# Properties predicted by machine learning (not first-principles results)

When ErCo4Au(111) [F-43m] is calculated with an ML model of the study of adsorption in HSE06+D4 (starting from r2SCAN+rVV10's structures), the energy change on oxygen adsorption using the HSE06 hybrid functional with Grimme's D4 dispersion is -1.24 eV. When ordered LiPbAs0.5P1.5 [C2] is calculated with ML-r²SCAN, the clamped-ion permittivity ε_∞ computed with the r2SCAN functional is 13.5. When the (301) surface of KYZrO4 [Pmmn] is calculated with ML-r²SCAN, the surface formation energy is 0.87 J m⁻². We ran ML-r2SCAN+U and HSE06 on Ni2FeSbO6 [Pna21] and found that its low-frequency dielectric constant is 12.0.